ML-r²SCAN+U and HSE06 gives K3SeO4 in Fmm2 a high-frequency dielectric constant of 2.37.

ML-r²SCAN+rVV10 with HSE06 band edges predicts that a rhombohedral Sb(0001)/M'-type GdTaO4(001) Schottky contact, fit 2 (remark: this method failed a lab check; 4f levels left out) has an n-type SBH of 1.43 eV.

ML-r²SCAN+rVV10 gives a (001) slab of AgGa5Se8 in P-42m an E_surf of 0.38 J m⁻².

ML-r²SCAN+rVV10 predicts that the Li2O(111)/Ni(111) interface (remark: this method failed a lab check) has an interface separation energy of 0.73 J m⁻².

ML-r²SCAN+rVV10 with HSE06 band edges gives monolayer BiOBr supported on Ir(110) (remark: this method failed a lab check) an n-type SBH of -0.42 eV.

ML-r²SCAN predicts that Sc and C on each other's sites in LaScC2 in Pm (charge: 0) has an energy cost of swapping two nearby atoms of 5.04 eV.

ML-r²SCAN+rVV10 with HSE06 band edges predicts that monolayer SnSe supported on HfTe2 (remark: this method failed a lab check) has an n-type SBH of 1.44 eV.

ML-r²SCAN predicts that a (010) slab of N14Si8Sr3 in P2_1/c has an IP of 3.99 eV.

ML-r²SCAN with HSE06 band edges gives antisite Zn on the Mg sublattice in ordered Mg0.5Zn0.5O in R-3m (Δμ at the growth limit of lowest defect ΔHf) (remark: further charges may be stable) a defect formation energy with EF halfway between the VBM and CBM of 0.27 eV.

ML-r²SCAN gives crystalline W3HfC4 on amorphous Al2O3 with 4.5 O/nm² between them (remark: a learned potential made the glass; this method failed a lab check) a WF_eff of 4.29 eV.

ML-r²SCAN+rVV10 gives NaP2Se6Tm in P-31c a conduction-band effective mass of 1.48 m_0.

ML-r²SCAN predicts that Sc3Au on amorphous HfO2 with 2 O/nm² between them (remark: a learned potential made the glass; this method failed a lab check) has a WF_eff of 3.39 eV.

ML-r²SCAN+rVV10 gives the Pt2Si(101)/CuZn(110) interface (remark: this method failed a lab check) an interface separation energy of 2.73 J m⁻².

ML-r²SCAN+rVV10 gives a-Ge58Sb19Se23 (at.%) (remark: a learned potential made the glass) a Young modulus of 47.5 GPa.

ML-r²SCAN gives a (10-14) slab of GaY2 in R-3m an E_surf of 1.04 J m⁻².

ML-r²SCAN+rVV10 with HSE06 band edges gives Fm-3m LiI(100) on Fm-3m Cs2SnCl6(110) a valence-band edge of the film above that of the substrate of 2.48 eV.

ML-r²SCAN gives RuB3 in Pnnm a G-modulus of 179 GPa.

ML-r²SCAN+rVV10 predicts that a-In2O3–HfO2–Ga2O3 (57.8 mol% In2O3, 27.6 mol% HfO2, 14.7 mol% Ga2O3) (remark: a learned potential made the glass) has a mass density (ρ) of 7.09 g/cm3.

ML-HSEsol predicts that Ga2Hg3I4S2 in C2/m has a static dielectric constant of 10.5.

ML-r²SCAN predicts that the (311) surface of Sc2Ir5SnP2 in P4/mbm has an electron work function of 4.41 eV.

ML-r²SCAN gives BaLa5Sn3 in P6_3/mcm a ΔEf of -0.71 eV atom⁻¹.

ML-r²SCAN gives N3Sb2Ti4 in P6_3/mmc a compression modulus of 101 GPa.

ML-r²SCAN with HSE06 band edges gives RhSn2 on top of Ge(110) (remark: this method failed a lab check) an n-type SBH of 0.64 eV.

ML-r²SCAN+rVV10 predicts that a-SnO2–Al2O3 (95.8 mol% SnO2, 4.2 mol% Al2O3) (remark: a learned potential made the glass) has a Young modulus of 131 GPa.

ML-r²SCAN gives a (01-2) slab of Ga2Mn4Rh3 in P-1 an electron work function of 4.48 eV.

ML-r²SCAN gives O9Sm2W2 in P-1 a mean κ_lat at 300 K with no phonon–isotope scattering (r2SCAN phonon BTE) of 2.24 W m⁻¹ K⁻¹.

ML-r²SCAN gives CaIn2Ni in Cmcm an electron-phonon resistivity at 300 K of 15.1 μΩ-cm.

ML-r²SCAN+rVV10 with HSE06 band edges gives P42/mnm IrO2(100) on R-3m Ca2AsI(10-14) (remark: this method failed a lab check) an n-type SBH of 1.47 eV.

ML-r²SCAN predicts that AuF6Y in P4/mnc (remark: without LO-TO splitting) has a highest phonon wavenumber at q = 0 (without LO–TO splitting) of 618 cm-1.

ML-r²SCAN+rVV10 predicts that monolayer WSi2N4 supported on Sb(0001) has an unrelaxed W_sep of 0.25 J m⁻².

ML-r²SCAN gives a (010) slab of ZnGeP2 (zinc germanium phosphide) in Cm an IP of 5.33 eV.

ML-r²SCAN gives Ge and Cd on each other's sites in Cd2Ge3 in Pbcn (charge: 0) an energy cost of swapping two nearby atoms of 0.95 eV.